{"compound": "BaCrCo2F13", "space_group": "No. 14", "method": "ML-r2SCAN+U", "ΔE to next VB (same spin) [eV]": 0.003}